Surrogate-model predictions

BaNb7O9(001)/YF3(010) interface; ML-r²SCAN+rVV10 (remark: this method failed a lab check: work of separation); work of separation 0.8 J/m²
Hf2Si(001)/RbCl(100) interface; ML-r²SCAN+rVV10 (remark: this method failed a lab check: work of separation); work of separation 0.5 J/m²
Ti3AlC2(0001)/B6As(0001) interface; ML-r²SCAN+rVV10 (remark: this method failed a lab check: work of separation); work of separation 5.4 J/m²
R-3m MoB2(10-14) on I41md NbP(001); ML-r²SCAN+rVV10; work of separation 3.8 J/m²